Ba$_{12}$Cs$_3$In$_4$N$_{16}$Na$_9$ (No. 2); ML-r2SCAN+rVV10 (remark: without LO-TO splitting); highest zone-center phonon frequency 553 cm-1
RbY3Tl2Se6 (R-3m), at 300 K; ML-r2SCAN+rVV10; isotopically pure lattice thermal conductivity 1.2 W/(m K)
Ga$_2$S$_2$Te (No. 9), $\mathrm{Co_{Ga}}$ center; ML-HSE06 hybrid DFT (remark: further charges may be stable); transition level above valence band (0/-1) 0.4 eV
GeO$_2$ (101) (rutile type) covered by Pd (111); ML-r2SCAN+rVV10 (remark: this method failed a lab check); work of separation 1.5 J/m²
AlGaAs (12.5% Al)–AlP heterointerface, coherently strained to (110)-oriented In$_{0.375}$Al$_{0.625}$As; ML-HSE06 + spin-orbit coupling (remark: this method failed a lab check); electron barrier from the first layer into the second 0.1 eV
HfS$_8$Ti$_4$ (10-17) (No. 166); ML-r2SCAN meta-GGA; adsorption energy of H by r2SCAN 0.1 eV
VB2 on GaP(110); ML-r2SCAN meta-GGA; interface energy 1.5 J/m²
BaCaGe$_2$O$_{10}$Si$_2$ (No. 15); ML-r2SCAN meta-GGA; mean electron effective mass 0.5 m_e
O$_{32}$V$_8$WY$_7$ (No. 82); ML-HSE06 hybrid DFT; estimated band gap 1.4 eV
Al$_9$CsF$_{26}$MnO$_3$ (No. 76); ML-r2SCAN meta-GGA; bulk modulus 82 GPa
NiSi$_2$ (111) [Fm-3m] deposited on BaMoO$_4$ (101) [I4$_1$/a], coincidence cell 2; ML-r2SCAN+rVV10 (remark: this method failed a lab check); work of separation 0.5 J/m²
Ag$_2$InSe$_4$Zn (No. 82); ML-r2SCAN meta-GGA; estimated band gap 0.0 eV
Ag$_2$Se$_3$Si (No. 1); ML-r2SCAN meta-GGA; electronic permittivity 7.5
gallium niobate (No. 12), $\mathrm{Va_{O}}$ center; ML-r2SCAN with HSE06 band edges (remark: further charges may be stable); transition level above valence band (+1/0) 3.8 eV
amorphous Si57Sn25B18 oxide; ML-r2SCAN meta-GGA (remark: a learned potential made the glass); static dielectric constant 5.6
a-B$_{0.54}$Si$_{0.33}$Zr$_{0.13}$O$_x$N$_y$ (N/(N+O) = 0.28); ML-r2SCAN+rVV10 (remark: a learned potential made the glass); Young's modulus 76 GPa
AgLa$_2$MnN (No. 123); ML-DFT (PBEsol); bulk modulus 97 GPa
MgScGa12PtAu (P4/mmm); ML-r2SCAN meta-GGA; estimated band gap 0.0 eV
crystalline Hf$_3$TaC$_4$–amorphous ZrO$_2$ interface; ML-r2SCAN meta-GGA (remark: a learned potential made the glass; this method failed a lab check); effective work function 4.0 eV
Zn0.8125Cd0.1875Se/Si on Si0.5Ge0.5(110); ML-HSE06 + spin-orbit coupling (remark: this method failed a lab check); electron barrier from the first layer into the second -0.2 eV
C$_{15}$H$_{13}$BrN$_2$ (No. 2); ML-r2SCAN+rVV10; hole mass 8 m_e
1L Sb$_2$Te$_3$/Rh (100); ML-r2SCAN+rVV10; unrelaxed work of separation 3.1 J/m²
O$_2$S$_2$SiZr (No. 155); ML-r2SCAN+rVV10; hole mass 1.5 m_e
In0.9375Ga0.0625As/In0.3125Al0.6875As on In0.125Ga0.875Sb(001); ML-HSE06 + spin-orbit coupling (remark: this method failed a lab check); electron barrier from the first layer into the second 0.9 eV
Ba$_2$Br$_2$HIO$_4$ (No. 1); ML-r2SCAN meta-GGA; static dielectric constant 11
CaS$_4$Y$_2$ (No. 62), $\mathrm{Zr_{Y}}$ center; ML-DD-RSH-CAM (remark: further charges may be stable); transition level above valence band (+1/0) 2.6 eV
a-Si$_{0.92}$Al$_{0.08}$O$_x$N$_y$ (N/(N+O) = 0.62); ML-r2SCAN+rVV10 (remark: a learned potential made the glass); Young's modulus 193 GPa
BaZrO3/Ba0.5Ca0.5SnO3 on Sr0.5Pb0.5HfO3(001); an ML model of a dielectric-dependent hybrid + spin-orbit coupling (remark: this method failed a lab check); electron barrier from the first layer into the second -1.8 eV
Cl$_{18}$CsLuNb$_6$ (No. 163); ML-r2SCAN meta-GGA; hole mass 6 m_e
Cl$_4$CrLi$_2$ (No. 15); ML-r2SCAN+U; bulk modulus 26 GPa
Ag$_3$BiGe$_4$Yb$_3$ (No. 164), $\mathrm{Va_{Yb}}^{×}$ center, Yb-rich growth conditions; ML-r2SCAN meta-GGA; formation energy 3.3 eV
B$_2$O$_9$SiSn$_2$ (No. 9); ML-r2SCAN meta-GGA; formation energy -2.3 eV/atom